These calculated values have been blurred a little, so none is exact

[approximate HSE06] 4H-SiC [P63mc], boron on the carbon site: energy of the 0/-1 transition above the valence band top = 0.36 eV
[approximate HSE06] α-Al2O3 [R-3c], nearest-neighbor pair of Zn substituting for Al and substitutional C on the O sublattice (remark: C_O–Zn_Al(-2) is lower with its parts further apart): -1/-2 ionization level above the VBM = 4.19 eV
[approximate HSE06] InGaZnO4 [P2/m], indium vacancy, an ordered alloy (remark: the host may rearrange around v_In(0)): transition level above valence band (0/-2) = 1.64 eV
[approximate HSE06] m-ZrO2, C substituting for O next to substitutional C on the O site (remark: C_O–C_O(+8) has rearranged away from the named sites; C_O–C_O(+8) may not be converged; C_O–C_O(+6) may not be converged; a level of C_O–C_O may be missing): transition level for +8/+6 relative to the VBM = 0.85 eV
[approximate HSE06] monoclinic HfO2 [P21/c], In replacing a Hf atom next to an Y_Hf substitution (remark: the host may rearrange around In_Hf–Y_Hf(0)): 0/-2 thermodynamic level (from VBM) = 1.48 eV